Surrogate-model predictions

TiO2 in P42/mnm, Pt migration by the interstitial mechanism, rutile, charge +4
functional: ML-estimated r2SCAN
migration barrier: 1.66 eV

Ga2O3 in C2/m, interstitially diffusing Au [+3], β-phase
functional: surrogate r2SCAN
activation energy for migration: 1.08 eV

GeO2 in P42/mnm, vacancy-mediated nitrogen diffusion, rutile, on O's site, paired with a vacancy of O, charge -1
functional: ML-HSE06
diffusion barrier: 3.79 eV

Pt in Fm-3m, vacancy-mediated oxygen diffusion, fcc, on Pt's site, paired with a vacancy of Pt
functional: ML-estimated r2SCAN
kinetic barrier to long-range diffusion: 0.78 eV